# A fitted model's guesses for materials that may not exist (not calculations)

| formula | space group | case | theory | remark | result |
|---|---|---|---|---|---|
| Li2Au2NpSe4 | C2/m | - | ML-r²SCAN | - | VB1–VB2 splitting in the spin channel of the VBM 0.196 eV |
| Y3Ag2Zn | P-3m1 | - | ML-r²SCAN | - | figure of merit ρ0λ 16.4 ×10⁻¹⁶ Ω m² |
| TiMnIn2 | I4/mmm | - | ML-r²SCAN | - | magnitude of the spin polarization at the Fermi level 0.1 % |
| chalcopyrite CdSiP2 | - | indium substitutional on cadmium (In(Cd)), growth conditions giving the lowest defect formation energy | ML-r²SCAN with HSE06 band edges | further charges may be stable | formation energy at the VBM for charge state +1 -0.94 eV |